Estimates, from a fitted model

Columns: ML-estimated zero-frequency dielectric constant; ML-estimated shear modulus [GPa]; ML-estimated hardness H [HV]; ML-estimated point of fusion [kelvin]; ML-estimated formation energy [eV/atom]
Cd3O4 = 12.2 35.2 438 1276 -1.1
Fe3GdBa4O10 = 20.2 42.5 491 1876 -2.7
Rb3P2In = 10.3 9.3 153 970 -0.50
TaI4F = 9.2 8.1 133 641 -1.0
Mg0.24Nb0.76PbO3 (Pm-3m) = 139 54 555 1470 -2.3
orthorhombic TaMoHoO6 (#62) = 25.0 78 948 2054 -3.0
MgHoO3 = 16.2 86 914 2145 -3.4
orthorhombic Ti0.25Zr0.25Hf0.075Pt0.175Sn0.25O2 (#60) = 25.5 83 1090 1791 -2.6